ML-r2SCAN+rVV10 with HSE06 band edges gives As vacancy in KAl2GeAs in Pnma (remark: further charges may be stable) an acceptor ionization energy (0/-) of 0.62 eV.
ML-HSE06 hybrid DFT gives a Ta dopant on a W site (TaW) in rhombohedral tungsten disulfide in R3m (remark: further charges may be stable) an acceptor ionization energy (0/-) of 0.08 eV.
ML-DD-RSH-CAM predicts that O vacancy in SrWO4 in I41/a (remark: further charges may be stable) has an acceptor ionization energy (0/-) of 7.02 eV.
ML-HSE06 hybrid DFT gives a vacant As site (VAs) in orthorhombic As1 P1 Si1 Zn1 in I212121 (remark: further charges may be stable) an acceptor ionization energy (0/-) of 0.93 eV.
ML-r2SCAN with HSE06 band edges predicts that a H interstitial (H_i) in cubic magnesium peroxide (remark: further charges may be stable) has an acceptor ionization energy (0/-) of 2.32 eV.
ML-r2SCAN with HSE06 band edges gives an Al dopant on a Zr site (AlZr) in tetragonal Ge1 O8 Zr3 in I-42m (remark: further charges may be stable) an acceptor ionization energy (0/-) of 0.94 eV.
ML-HSE06 hybrid DFT predicts that a C dopant on a P site (CP) in tetragonal Cd1 In2 P4 Sn1 in I-42m (remark: further charges may be stable) has an acceptor ionization energy (0/-) of 0.05 eV.
ML-HSE06 hybrid DFT gives Mo on the Be site (MoBe) in orthorhombic Be3 Mo1 N4 in Pmn21 (remark: further charges may be stable) an acceptor ionization energy (0/-) of 3.21 eV.